Approximate values from a learned model for possibly hypothetical materials:

Calculations on the (001) face of Sr₃P₂ (space group I-42d, No. 122) (from the bulk band edges) with ML-r2SCAN+rVV10 yield an ionization potential of 3.35 eV.
Calculations on the (132) face of GeTaN₃ (space group Cc, No. 9) (from the bulk band edges) with ML-DFT-r2SCAN yield an ionization potential of 6.47 eV.
With ML-DFT-HSE06, we obtain for the (110) face of SnMg₂SiAs₄ (space group I-4, No. 82) (from the bulk band edges) an ionization potential of 5.57 eV.
With ML-DFT-HSE06, we obtain for the (10-14) face of ZnSiO₃ (space group R-3c, No. 167) (from the bulk band edges) an ionization potential of 8.61 eV.
With ML-DFT-HSE06, we obtain for the (031) face of YSb₃Se₆ (space group F222, No. 22) (from the bulk band edges) an ionization potential of 5.39 eV.
With ML-r2SCAN+rVV10, we obtain for the (10-10) face of Ca₂BaSe₃ (space group P-3m1, No. 164) (from the bulk band edges) an ionization potential of 4.07 eV.
With ML-DFT-r2SCAN, we obtain for the (11-20) face of Mo₅VFe₄Na₉O₂₈ (space group R3m, No. 160) (from the bulk band edges) an ionization potential of 6.42 eV.
With ML-DFT-HSE06, we obtain for the (201) face of Sr₄SeS₃ (space group C2/m, No. 12) (from the bulk band edges) an ionization potential of 5.21 eV.
With ML-DFT-r2SCAN, we obtain for the (203) face of MgB₅₀C₂ (space group P2₁, No. 4) (from the bulk band edges) an ionization potential of 5.38 eV.
With ML-DFT-r2SCAN, we obtain for the (100) face of Ti₂GeWN₆ (space group Pna2₁, No. 33) (from the bulk band edges) an ionization potential of 6.09 eV.
Calculations on the (11-2) face of BeTeO₄ (space group P-1, No. 2) (from the bulk band edges) with ML-DFT-HSE06 yield an ionization potential of 9.32 eV.
With ML-DFT-HSE06, we obtain for the (10-1) surface of CsO3 (space group P21/c) (from the bulk band edges) an ionization potential of 6.06 eV.
With ML-r2SCAN+U, we obtain for the (211) face of Sr₃CaO₄ (space group Pm-3n, No. 223) (from the bulk band edges) an ionization potential of 3.62 eV.
With ML-DFT-HSE06, we obtain for the (100) face of Cs₂Be(SeO₄)₂·2H₂O (space group P2₁/c, No. 14) (from the bulk band edges) an ionization potential of 8.02 eV.
Calculations on the (001) face of Al₁₆O₂₃ (space group C2, No. 5) (from the bulk band edges) with ML-DFT-HSE06 yield an ionization potential of 6.67 eV.
Calculations on the (001) face of CaCP₂O₈ (space group C2/m, No. 12) (from the bulk band edges) with ML-DFT-r2SCAN yield an ionization potential of 5.41 eV.
With ML-DFT-r2SCAN, we obtain for the (011) surface of RaP2O6 (space group P212121) (from the bulk band edges) an ionization potential of 6.79 eV.
With ML-DFT-HSE06, we obtain for the (11-20) face of monohydrocalcite (CaCO₃·H₂O) (from the bulk band edges) an ionization potential of 7.53 eV.
Calculations on the (-113) surface of HfTi2N4 (space group P-1) (from the bulk band edges) with ML-DFT-HSE06 yield an ionization potential of 5.53 eV.
Calculations on the (112) face of InBiS₃ (space group Pnma, No. 62) (from the bulk band edges) with ML-r2SCAN+rVV10 yield an ionization potential of 6.38 eV.
With ML-DFT-HSE06, we obtain for the (11-20) face of AlZnPS (space group R3m, No. 160) (from the bulk band edges) an ionization potential of 6.31 eV.
With ML-DFT-r2SCAN, we obtain for the (210) face of AgSO₄ (space group Pnma, No. 62) (from the bulk band edges) an ionization potential of 7.84 eV.
Calculations on the (001) face of C₁₀H₁₅CaNO₉Ta₂ (space group P-1, No. 2) (from the bulk band edges) with ML-DFT-HSE06 yield an ionization potential of 7.07 eV.
Calculations on the (01-12) face of Mn₂RbKF₈ (space group R-3, No. 148) (from the bulk band edges) with ML-r2SCAN+U yield an ionization potential of 6.62 eV.